Machine-learning estimates, not calculations

At the surrogate r2SCAN+rVV10 level, Ta2Se (001) [P4/nmm] on top of Ba2OTe (001) [P4/nmm] (remark: this method failed a lab check: work of separation) shows a work of separation of 0.39 J/m². At the surrogate r2SCAN+rVV10 level, Pd (001) on top of MnP-structured PtSi (011) (remark: this method has passed no lab check, and failed one on pairs that react) shows a work of separation of 3.87 J/m². At the surrogate r2SCAN+rVV10 level, Cr5B3 (001) [I4/mcm] on top of LaCd (100) [Pm-3m] shows a work of separation of 3.61 J/m². At the surrogate r2SCAN+rVV10 level, P63mc CdS(0001)A on P4/mmm K2PdCl4(100) shows a work of separation of 0.25 J/m². According to surrogate r2SCAN+rVV10, Pm-3m HoTl(100) on Cmcm ZrSi2(021) has a work of separation of 2.88 J/m². At the surrogate r2SCAN+rVV10 level, I4/mmm La2BiO2(103) on Cmm2 V2MoO8(010) (remark: this method failed a lab check: work of separation) shows a work of separation of 1.94 J/m². According to surrogate r2SCAN+rVV10, Pd (111) [Fm-3m] on top of Gd2BiO2 (101) [I4/mmm] has a work of separation of 2.32 J/m². At the surrogate r2SCAN+rVV10 level, Sm2O2Te (101) [I4/mmm] on top of Ag3PSe4 (010) [Pmn21] shows a work of separation of 0.65 J/m². At the surrogate r2SCAN+rVV10 level, Ti8C5 (01-12) [R-3m] on top of GeO2 (100) [P42/mnm] (remark: this method failed a lab check: work of separation) shows a work of separation of 2.7 J/m². According to surrogate r2SCAN+rVV10, Re (0001) on top of orthorhombic perovskite-structured NaTaO3 (001) (remark: this method failed a lab check: a work of adhesion's change between two substrates) has a work of separation of 1.19 J/m². According to surrogate r2SCAN+rVV10, P4/mmm MnPt(101) on I-42d AgInTe2(001) (remark: this method failed a lab check: work of separation) has a work of separation of 1.43 J/m². According to surrogate r2SCAN+rVV10, TiGe2 (001) [Fddd] on top of Ni3Se2 (10-11) [R32] has a work of separation of 1.81 J/m².